melt-quenched amorphous 67SiO<sub>2</sub>·26SrO·7TiO<sub>2</sub> by ML-r2SCAN (remark: a learned potential made the glass) => static dielectric constant 7.2
melt-quenched amorphous 53.3SiO<sub>2</sub>·25.6SnO<sub>2</sub>·11.1Ga<sub>2</sub>O<sub>3</sub>·10ZnO by ML-r2SCAN (remark: a learned potential made the glass) => static dielectric constant 8
melt-quenched amorphous 68.4SnO<sub>2</sub>·23.7In<sub>2</sub>O<sub>3</sub>·7.9Nb<sub>2</sub>O<sub>5</sub> by ML-r2SCAN (remark: a learned potential made the glass) => static dielectric constant 16
melt-quenched amorphous As<sub>62</sub>Se<sub>38</sub> by ML-r2SCAN (remark: a learned potential made the glass) => static dielectric constant 12
amorphous Ge27Sb12Ag4Se57 by ML-r2SCAN (remark: a learned potential made the glass) => static dielectric constant 17
melt-quenched amorphous 38HfO<sub>2</sub>·37SiO<sub>2</sub>·25TiO<sub>2</sub> by ML-r2SCAN (remark: a learned potential made the glass) => static dielectric constant 12
melt-quenched amorphous 37.5Nb<sub>2</sub>O<sub>5</sub>·29.2Al<sub>2</sub>O<sub>3</sub>·33.3HfO<sub>2</sub> by ML-r2SCAN (remark: a learned potential made the glass) => static dielectric constant 16
melt-quenched amorphous 83.7ZnO·16.3La<sub>2</sub>O<sub>3</sub> by ML-r2SCAN (remark: a learned potential made the glass) => static dielectric constant 17
melt-quenched amorphous Si<sub>0.68</sub>Y<sub>0.25</sub>B<sub>0.07</sub>O<sub>1.162</sub>N<sub>0.452</sub> by ML-r2SCAN (remark: a learned potential made the glass) => static dielectric constant 9
melt-quenched amorphous 92.5SiO<sub>2</sub>·7.5K<sub>2</sub>O by ML-r2SCAN (remark: a learned potential made the glass) => static dielectric constant 4.7
melt-quenched amorphous 41.8In<sub>2</sub>O<sub>3</sub>·35.5MgO·22.7SiO<sub>2</sub> by ML-r2SCAN (remark: a learned potential made the glass) => static dielectric constant 13
melt-quenched amorphous Sn<sub>19</sub>In<sub>11</sub>Sb<sub>12</sub>Te<sub>58</sub> by ML-r2SCAN (remark: a learned potential made the glass) => static dielectric constant 40
melt-quenched amorphous Nb<sub>44</sub>Te<sub>32</sub>Se<sub>24</sub> by ML-r2SCAN (remark: a learned potential made the glass) => static dielectric constant 19
melt-quenched amorphous Nb<sub>64</sub>In<sub>5</sub>Te<sub>11</sub>S<sub>20</sub> by ML-r2SCAN (remark: a learned potential made the glass) => static dielectric constant 19
amorphous Co6S83Te11 by ML-r2SCAN (remark: a learned potential made the glass) => static dielectric constant 8
melt-quenched amorphous 71MgO·17SiO<sub>2</sub>·12SnO<sub>2</sub> by ML-r2SCAN (remark: a learned potential made the glass) => static dielectric constant 10